Estimated by a model fitted to DFT

| crystal | theory | remark | result |
|---|---|---|---|
| I41md NbAs(103) on Pm-3m PrMg(110) | ML-predicted r2SCAN+rVV10 | - | work per unit area to separate the interface into two free surfaces 2.3 J/m^2 |
| I4/mmm In(101) on R-3m RbSmO2(10-11) | ML-predicted r2SCAN+rVV10 | this method failed a lab check: work of separation | work per unit area to separate the interface into two free surfaces 0.4 J/m^2 |
| ThNi2(0001) (P6/mmm)/Ca(111) (Fm-3m) stack | ML-predicted r2SCAN+rVV10 | - | work per unit area to separate the interface into two free surfaces 3.1 J/m^2 |
| P6/mmm YSi2(11-20) on P63/mmc Ti(10-11) | ML-predicted r2SCAN+rVV10 | - | work per unit area to separate the interface into two free surfaces 3.1 J/m^2 |
| Ti2AlN(0001) (P63/mmc)/Ta3AlC2(0001) (P63/mmc) stack | ML-predicted r2SCAN+rVV10 | - | work per unit area to separate the interface into two free surfaces 5.8 J/m^2 |
| Fm-3m Cs2SnCl6(111) on P42/nmc ZrO2(101) | ML-predicted r2SCAN+rVV10 | - | work per unit area to separate the interface into two free surfaces 0.4 J/m^2 |
| Cmcm TaB(001) on Imma Zn2SnO4(100) [spinel (110)] | ML-predicted r2SCAN+rVV10 | this method failed a lab check: work of separation | work per unit area to separate the interface into two free surfaces 3.1 J/m^2 |
| Hf5Ge3(10-10) (P63/mcm)/CoAl(110) (Pm-3m) stack | ML-predicted r2SCAN+rVV10 | - | work per unit area to separate the interface into two free surfaces 4.1 J/m^2 |
| Cu2CdSiS4(010) (Pmn21)/AgCu2PS4(010) (Pmn21) stack | ML-predicted r2SCAN+rVV10 | - | work per unit area to separate the interface into two free surfaces 0.8 J/m^2 |
| Ti8C5(01-12) (R-3m)/Ba2CaWO6(110) (I4/m) stack | ML-predicted r2SCAN+rVV10 | this method failed a lab check: work of separation | work per unit area to separate the interface into two free surfaces 2.8 J/m^2 |
| Pm-3m NdCd(100) on Fm-3m VN(100) | ML-predicted r2SCAN+rVV10 | - | work per unit area to separate the interface into two free surfaces 2.2 J/m^2 |
| Sr(001) coating on V-ended V2AlC(0001) | ML-predicted r2SCAN+rVV10 | this method has passed no lab check, and failed one on pairs that react | reversible work per unit area to separate the interface into two free surfaces 1.8 J/m^2 |
| NbPd3(112) (I4/mmm)/Ba3P2O8(0001) (R-3m) stack | ML-predicted r2SCAN+rVV10 | this method failed a lab check: work of separation | work per unit area to separate the interface into two free surfaces 0.8 J/m^2 |
| ZrO2(111) (P21/c)/KSnAs(10-10) (P63mc) stack | ML-predicted r2SCAN+rVV10 | - | work per unit area to separate the interface into two free surfaces 0.7 J/m^2 |
| HfO2(10-1) (P21/c)/TlI(010) (Cmcm) stack | ML-predicted r2SCAN+rVV10 | - | work per unit area to separate the interface into two free surfaces 0.5 J/m^2 |
| Ti3B4(001) (Immm)/MnSb(10-11) (P63/mmc) stack | ML-predicted r2SCAN+rVV10 | - | work per unit area to separate the interface into two free surfaces 2.7 J/m^2 |